glassy silicon zirconium hafnium aluminum oxide (Si0.62Zr0.23Hf0.12Al0.03O1.985) by ML-r²SCAN+rVV10 (remark: a learned potential made the glass) -> mass per unit volume 3.66 g/cc
amorphous Ga61Zn39 oxide by ML-r²SCAN+rVV10 (remark: a learned potential made the glass) -> mass per unit volume 5.27 g/cc
glassy ZrAlON (30.5 at.% Zr, 6.2 at.% Al, 49.4 at.% O and 13.9 at.% N) by ML-r²SCAN+rVV10 (remark: a learned potential made the glass) -> mass per unit volume 5.25 g/cc
glassy titanium phosphorus magnesium oxide (Ti0.65P0.25Mg0.1O2.025) by ML-r²SCAN+rVV10 (remark: a learned potential made the glass) -> mass per unit volume 3.40 g/cc
amorphous In76Ga14Zn10 oxide by ML-r²SCAN+rVV10 (remark: a learned potential made the glass) -> mass per unit volume 6.60 g/cc
amorphous Ge58Sn25Ga17 oxide by ML-r²SCAN+rVV10 (remark: a learned potential made the glass) -> mass per unit volume 4.80 g/cc
glassy tantalum silicon aluminum oxide (Ta0.68Si0.24Al0.08O2.3) by ML-r²SCAN+rVV10 (remark: a learned potential made the glass) -> mass per unit volume 5.96 g/cc
amorphous Cu84Si16 oxide by ML-r²SCAN+rVV10 (remark: a learned potential made the glass) -> mass per unit volume 4.97 g/cc
amorphous In61Ti39 oxide by ML-r²SCAN+rVV10 (remark: a learned potential made the glass) -> mass per unit volume 5.82 g/cc
amorphous Ge45W36Mg19 oxide by ML-r²SCAN+rVV10 (remark: a learned potential made the glass) -> mass per unit volume 4.72 g/cc
glassy Te-Sn-S (21 at.% Sn and 9 at.% S, balance Te) by ML-r²SCAN+rVV10 (remark: a learned potential made the glass) -> mass per unit volume 5.72 g/cc
glassy As-Se-Ge (36 at.% Se and 12 at.% Ge, balance As) by ML-r²SCAN+rVV10 (remark: a learned potential made the glass) -> mass per unit volume 4.53 g/cc